Estimates, from a fitted model

Table. ML-estimated static relative permittivity.
K$_{2}$Pd$_{0.75}$Pt$_{0.25}$Cl$_{4}$ | 5.3
Ru$_{2}$Sr$_{3}$CeO$_{9}$ | 23.1
KPCO | 6.1
Pb$_{2}$Lu$_{2}$O$_{7}$ | 26.6
Ca4LaIn3O10 | 18.1
Mo$_{6}$CuCs$_{6}$O$_{22}$ | 8.2
TaRbSeO$_{6}$ | 17.2
TiSmSbO$_{6}$ | 20.6
Nb$_{2}$Ba$_{5}$P$_{2}$O$_{15}$ | 13.9
CoTlF$_{3}$ | 11.1
Be$_{0.1}$Mg$_{0.9}$O | 10.2
CsSm$_{0.75}$Nd$_{0.25}$P$_{4}$O$_{12}$ | 7.0
ZnLiF$_{3}$ | 9.4
K0.92Rb0.08Ta3CuO9 | 40.5
SrBr2O6 | 6.9
SmTe$_{3}$Li$_{3}$ | 15.8